Estimated by a model fitted to DFT

monoclinic ZrTe3(10-1)/trigonal CaI2(0001) by ML-r²SCAN+rVV10 (remark: this method failed a lab check: work of separation) => work of separation 0.2 J/m²
Ca(001)/Nb2O5(110) interface by ML-r²SCAN+rVV10 (remark: this method failed a lab check: a work of adhesion's change between two substrates) => work of separation 2.31 J/m²
cubic ZnSe(110)/cubic K2SnCl6(110) by ML-r²SCAN+rVV10 => work of separation 0.2 J/m²
tetragonal ScVO4(100)/tetragonal Pr2O2Te(101) by ML-r²SCAN+rVV10 => work of separation 0.76 J/m²